Values estimated by a neural network for known or invented materials (not calculations).

## amorphous N50Si50 oxynitride with 30% N
ML-r²SCAN+rVV10 results
remark: a learned potential made the glass
density ρ: 3.1 g/cc

## Se impurity in Au at T = 800 K
ML-r²SCAN results
free energy of grain boundary segregation: -0.5 eV